Approximate values: calculated results with some random noise added.

Approximate r2SCAN predicts the segregation energy from bulk Si<sub>0.5</sub>Ge<sub>0.5</sub> for Pb in place of Ge or Si at the interface of Si0.5Ge0.5 on Ge(001) (0.78×10¹⁴ per cm²) (remark: the alloy is an ordered stand-in) to be 0.0 eV.
The approximate r2SCAN+rVV10 with HSE06 band edges E<sub>v</sub>(MoTe<sub>2</sub>) - E<sub>v</sub>(LaOCl) for the LaOCl/MoTe<sub>2</sub> vdW heterojunction (remark: this method failed a lab check: barrier for holes) is about 3.07 eV.
[approximate HSE06] The complex binding energy for neutral pair from neutral constituents (energy released on pairing) for a nearest-neighbor O<sub>N</sub>–Vac<sub>Si</sub> pair in disilicon dinitride oxide (Si<sub>2</sub>N<sub>2</sub>O) (Cmc2<sub>1</sub>, orthorhombic) (remark: O_N–v_Si can rearrange into a lower defect; v_Si can rearrange into a lower defect) is about 5.5 eV.
We report the approximate r2SCAN+rVV10 with HSE06 band edges p-type Schottky barrier for Ta(111)/1L-MoTe<sub>2</sub> (remark: this method failed a lab check: a barrier's change between two contacts, against spectra) as about 0.48 eV.
[approximate r2SCAN+rVV10 with HSE06 band edges] The E<sub>c</sub>(LaOBr) - E<sub>c</sub>(BiTeCl) for the LaOBr/BiTeCl vdW heterojunction is about 3.44 eV.
If approximate r2SCAN+rVV10 with HSE06 band edges is used for the CaIn<sub>2</sub>P<sub>2</sub>(0001)/Cs<sub>2</sub>S<sub>3</sub>(110) interface, the resulting E<sub>v</sub>(CaIn<sub>2</sub>P<sub>2</sub>) - E<sub>v</sub>(Cs<sub>2</sub>S<sub>3</sub>) is about 1.20 eV.
What does approximate r2SCAN (Ansatz, on VASP's structure) give for the energy change on segregation from the bulk of Se for Si in the film (site 6, with 7 Ti and 2 Si as neighbours) at a contact of amorphous Ti0.50Si0.50 on Si, wide sample 3? about -1.39 eV.
For the NdOBr(001)/OsSb<sub>2</sub>(010) interface (remark: 4f levels left out), the E<sub>c</sub>(NdOBr) - E<sub>c</sub>(OsSb<sub>2</sub>) at the approximate r2SCAN+rVV10 with HSE06 band edges level of theory is 2.17 eV.
If you need the W<sub>sep</sub> for Fm-3m Pb(100) on R-3c IrF3(10-11) (remark: this method failed a lab check: work of separation), approximate r2SCAN+rVV10 gives 2.0 J/m^2.
For a solid solution of gallium in aluminum at a temperature of 450 K, the ΔE<sub>seg</sub> (deepest site) at the approximate r2SCAN level of theory is -0.29 eV.
The approximate r2SCAN (Ansatz, on a learned potential's structure, coarse mesh, grain ang: 14, relaxed ang: 10) functional places the segregation energy per point defect for a Ru (20-23) grain boundary with C at interstitial site 3, substitutional S at the loose site and a vacancy at the tight site at -1.5 eV.
Checked the approximate r2SCAN (VASP, relaxed) change in electron Schottky barrier height for sample 2 of the Sb-doped a-Pt<sub>0.50</sub>Si<sub>0.50</sub>/Si contact (dopant on Si site 1 of the film, coordination shell of 4 Pt) and got -0.1 eV.
For InGaAs<sub>2</sub>(001) [zincblende (100)] contacted by Pd(100) (remark: this method failed a lab check: a barrier's change between two metals on one substrate), the approximate r2SCAN+rVV10 with HSE06 band edges p-type Schottky barrier is 0.33 eV.
Approximate r2SCAN puts the migration barrier within the (0 0 1) plane for migration of the N interstitial in hexagonal lanthanum oxide (P-3m1, trigonal, charge state +3) at about 0.58 eV.
Note on a nearest-neighbor Zr<sub>Y</sub>–Zr<sub>Y</sub> pair in C-type yttrium oxide: lowest obtained energy ΔE<sub>min</sub> at 5.35 Å defect spacing and charge +2, measured from the closest-pair configuration with approximate r2SCAN is -0.35 eV.
Method: approximate PBE0; property: (2+/+) CTL above the VBM; structure: a nearest-neighbor F<sub>i</sub>–H<sub>i</sub> pair in IGZO (InGaZnO<sub>4</sub>) (P2/m, monoclinic, ordered alloy) (remark: F_i–H_i(+2) is lower with its parts further apart; the host may rearrange around F_i–H_i(+2)); value: 0.18 eV.
Property: (0/-) CTL below the CBM; system: the point defect F<sub>i</sub> in bixbyite indium oxide (Ia-3, cubic) (remark: F_i can rearrange into a lower defect); approximate HSE06 value: about 1.88 eV.
Note that the approximate r2SCAN+rVV10 with HSE06 band edges E<sub>v</sub>(CdS) - E<sub>v</sub>(Ca<sub>4</sub>As<sub>2</sub>O) for the hexagonal CdS(10-10)/Ca<sub>4</sub>As<sub>2</sub>O(101) interface is -1.51 eV.
